Surrogate-model predictions

surrogate HSE06 gives Pd on interstitial sites carrying total charge +2 in CdTe (zinc-blende) a migration barrier of 0.58 eV.
ML-predicted HSE06 predicts that W on In's site next to a vacancy of In in zinc-blende InP has a binding energy (positive if they attract) (between neutral defects) of 2.8 eV.
surrogate HSE06 gives the O_N-Cr_i complex in wurtzite GaN an association energy for O_N(+1) + Cr_i(+2) → O_N–Cr_i(+3) of -1.19 eV.
surrogate HSE06 gives Zn at a Zr site beside S substituting for O in monoclinic ZrO2 an energy released by the reaction S_O(+4) + Zn_Zr(0) → S_O–Zn_Zr(+4) of 4.25 eV.
ML-predicted HSE06 predicts that a Cl_Si substitution next to a Ni_i interstitial in diamond cubic Si (space group Fd-3m) has a binding energy (positive if they attract) (Cl_Si(0) + Ni_i(0) → Cl_Si–Ni_i(0)) of 0.58 eV.
ML-estimated HSE06 predicts that the As_Si substitutional defect next to C occupying one Si site in zircon, ZrSiO4 has a binding energy for E_F pinned at the valence band's top of -0.14 eV.
ML-predicted HSE06 predicts that a complex of Si occupying one O site and a single Na interstitial at nearest-neighbour separation in C-type Y2O3 has an energy released by the reaction Si_O(-1) + Na_i(+1) → Si_O–Na_i(0) of 0.64 eV.
ML-HSE06 gives the nearest-neighbour configuration of one Mo atom in place of a host Hf atom and the Hf monovacancy in monoclinic HfO2 a binding energy of the complex formed via Mo_Hf(+2) + v_Hf(-4) → Mo_Hf–v_Hf(-2) of 2.48 eV.
ML-predicted HSE06 predicts that the Ti_B-V_N complex in bulk hexagonal BN has a binding energy for all-neutral constituents of 4.08 eV.
ML-HSE06 predicts that interstitial cobalt next to a nitrogen interstitial in bixbyite In2O3 has a binding energy (positive if they attract) (Fermi level at the conduction band's bottom) of 1.14 eV.
ML-predicted r2SCAN gives the interstitial Re atom in the 0 charge state in WSe2 (bulk 2H) a migration energy of 1.2 eV.
ML-predicted HSE06 gives the Cl interstitial in the first coordination shell of substitutional S on the O site in sinoite (Si2N2O) a binding energy for all-neutral constituents of 0.85 eV.
ML-predicted HSE06 predicts that In on Si's site next to interstitial F in SiGe, ordered as zinc blende (the real alloy is random) has a binding energy with the Fermi level at the conduction band's bottom of -0.22 eV.
ML-estimated HSE06 gives a complex of an interstitial Ni atom and interstitial Cu at nearest-neighbour separation in 2H-MoS2 (space group P63/mmc) an energy released by the reaction Cu_i(0) + Ni_i(0) → Cu_i–Ni_i(0) of 0.3 eV.
ML-HSE06 predicts that a nearest-neighbor pair of an Al vacancy and substitutional Nb on the Al sublattice in alpha-Al2O3 (space group R-3c) (remark: shallow levels aren't counted) has a position of the 0/-1 level above the VBM of 1.21 eV.
ML-HSE06 predicts that one Ca atom in place of a host Hf atom and Ta occupying one Zr site side by side in Hf0.5Zr0.5O2 in hafnia's polar orthorhombic form, with Hf and Zr in alternate (001) planes (remark: shallow levels aren't counted) has an energy of the -2/-3 transition above the valence band top of 5.4 eV.